Crystal; Theory; Interface energy [J/m²]
InAs(001)/Mg5Ga2 interface; ML-r²SCAN; 0.00
ZnO(000-1)/Nb3In interface; ML-r²SCAN; -1.62
AlGaN2(10-10)/TaC interface; ML-r²SCAN; 1.51
PdSb on Si(111), with segregated Sc; ML-r²SCAN; -0.04
InGaP2(110)/YPt3 interface; ML-r²SCAN; 0.01
LaPt2 on ZnSe(001); ML-r²SCAN; -0.33
BeTe(001)/Ca2In interface; ML-r²SCAN; -1.35
InGaP2(110)/ScPd2Ga interface; ML-r²SCAN; 0.36
GaAs(001)/PtGa2 interface; ML-r²SCAN; 0.96
SiGe(001)/Ca2N interface; ML-r²SCAN; -0.11
3C-SiC(001)/NiAs interface; ML-r²SCAN; 1.39
CdTe(110)/Lu3Si5 interface; ML-r²SCAN; 0.06
Ga2AsSb(001)/HfAl3 interface; ML-r²SCAN; 0.93
RhSn on c-BN(110); ML-r²SCAN; 3.83
AlSb(001)/Ti2Pd interface; ML-r²SCAN; 0.49
AlGaN2(0001)/PtBi2 interface; ML-r²SCAN; 1.74